Machine-learning estimates for known or invented materials (not first-principles results)

We ran ML-r²SCAN+rVV10 on a-In₂O₃-SnO₂-TiO₂ (32 mol% SnO₂ and 8 mol% TiO₂, balance In₂O₃) (remark: a learned potential made the glass) and found that its Young's modulus is 112 GPa. We ran ML-r2SCAN meta-GGA on Mn₉Ga₅Ni₄ in P4/mmm, no. 123 and found that its bulk modulus is 110 GPa.